Estimated by a model fitted to DFT

corundum (Al₂O₃), Cl incorporated on the O sublattice next to interstitial O | ML-predicted HSE06 hybrid DFT (remark: shallow levels aren't counted) | transition level above valence band (+1/-1) 3.68 eV